## Ba3ZnTa2O9 [P-3m1]
ML-r2SCAN meta-GGA results
mh*: 1.78 m_e

## K2Mo(SeO3)2 [R-3m]
ML-r2SCAN meta-GGA results
mh*: 3.5 m_e

## ZnH5N7 [I-43m]
ML-r²SCAN+rVV10 results
mh*: 5.2 m_e

## Ba5Ag2O9(O2) [C2]
ML-r2SCAN meta-GGA results
mh*: 7.7 m_e

## C5H3CoN8LiO2 [C2/c]
ML-r²SCAN+rVV10 results
mh*: 13.8 m_e

## AlRhSe3 [Pnma]
ML-r2SCAN meta-GGA results
mh*: 1.81 m_e

## RbLiPuBr5 [C2/c]
ML-r²SCAN+rVV10 results
mh*: 24.6 m_e

## Li3In(PO4)2 [C2/m]
ML-r2SCAN meta-GGA results
mh*: 2.65 m_e

## VZn3Ni4F24 [Pbca]
ML-r²SCAN+U results
mh*: 9.6 m_e

## Ca14Ta7Mo8WO48 [C2/c]
ML-r²SCAN+U results
mh*: 6.2 m_e

## Al2CoTcO6 [P-421c]
ML-r²SCAN+U results
mh*: 6.1 m_e

## Ta2VN5 [Cmcm]
ML-r2SCAN meta-GGA results
mh*: 0.77 m_e

## Y4InN5 [P2/m]
ML-r2SCAN meta-GGA results
mh*: 0.79 m_e

## InBrF2 [C2/m]
ML-r²SCAN+rVV10 results
mh*: 2.38 m_e

## Li2ZnCuP2O8 [P-1]
ML-r2SCAN meta-GGA results
mh*: 9.9 m_e

## BiGa2BO6 [C2/c]
ML-r2SCAN meta-GGA results
mh*: 2.68 m_e